Surrogate-model predictions

ML-predicted r2SCAN+rVV10 run on trigonal Ta2C(0001) covered by hexagonal YB2(10-11) finished: work of separation = 3.82 J/m2
ML-predicted r2SCAN+rVV10 run on rhombohedral KLuS2(10-14) covered by orthorhombic Cu3Sn(100) (remark: this method failed a lab check: work of separation) finished: work of separation = 0.53 J/m2
ML-predicted r2SCAN+rVV10 run on ZnF2(100) (rutile structure)–Zn(0001) interface (remark: this method has passed no lab check, and failed one on pairs that react) finished: work of separation = 0.32 J/m2
ML-predicted r2SCAN+rVV10 run on Cmcm Y3Ge4(001) on Fd-3m Ti2C(111) finished: work of separation = 3.33 J/m2